| crystal | symmetry | system | functional | remark | result |
|---|---|---|---|---|---|
| crystalline HfNi on an a-Al2O3 substrate, with 7 interfacial O atoms per nm² | - | - | ML-DFT (r2SCAN) | a learned potential made the glass; this method failed a lab check | effective work function of the metal on the dielectric 3.8 eV |
| germanium (Ge) | P21 | (100)-oriented surface | ML-DFT (r2SCAN) | - | ionization energy 4.9 eV |
| ZnAlGaO4 | R3m | point defect Co_Al | ML-r2SCAN with HSE06 band edges | further charges may be stable | trap level E_t − E_v (0/-) 2.9 eV |
| silica (SiO2) | I-42d | point defect Al_Si | ML-r2SCAN with HSE06 band edges | further charges may be stable | trap level E_t − E_v (0/-) 2.8 eV |